Surrogate-model predictions

Within estimated r²SCAN+rVV10, the hexagonal WC(10-10)/monoclinic TaSb2(10-1) interface is found to have a W_sep of 1.8 J m-2.
the orthorhombic Ag2GeS3(100)/trigonal BaMg2Bi2(10-11) interface was studied in estimated r²SCAN+rVV10, where its W_sep equals 0.7 J m-2.
Within estimated r²SCAN+rVV10, the rhombohedral BiAlO3(11-20)/cubic Cu3NbS4(110) interface is found to have a W_sep of 1 J m-2.
Within estimated r²SCAN+rVV10, I4/mcm RbN3(001) on P42/mnm ZnF2(100) is found to have a W_sep of 0.5 J m-2.